# Machine-learning estimates for materials that may not exist (not simulated directly)

We ran ML-r²SCAN on a film of IrNb on a-SiO2 (remark: a learned potential made the glass; this method failed a lab check) and found that its effective work function is 4.05 eV.

We ran ML-r²SCAN on a film of crystalline Ru3Tc on a-HfO2 (remark: a learned potential made the glass; this method failed a lab check) and found that its effective work function is 4.40 eV.

When a film of Au3Sr on a-ZrO2 is calculated with ML-r²SCAN (remark: a learned potential made the glass; this method failed a lab check), the effective work function is 3.73 eV.

We ran ML-r²SCAN on a film of Pt3V on a-Al2O3, with 4.5 O/nm² at the interface (remark: a learned potential made the glass; this method failed a lab check) and found that its effective work function is 5.75 eV.